ML-r²SCAN and r²SCAN+rVV10 predicts that Ca₂OSe in No. 31 has a vibrational part of the static dielectric constant of 7.4. ML-DFT-r2SCAN predicts that LaGaOSe₂ in No. 57 has a vibrational part of the static dielectric constant of 14.0. ML-DFT-r2SCAN predicts that Na2CO3 in C2/m has a vibrational part of the static dielectric constant of 3.59. ML-r²SCAN+U gives Ba₃CeU₂O₉ in No. 156 a vibrational part of the static dielectric constant of 26.6.